Estimated by a model fitted to DFT

| Crystal | Method | Work of separation [J/m²] |
|---|---|---|
| B13C2 (0001) grown on NiS (10-11) | ML-predicted r²SCAN+rVV10 | 3 |
| monoclinic Al2O3 (100) grown on AlAs (110) | ML-predicted r²SCAN+rVV10 | 0.6 |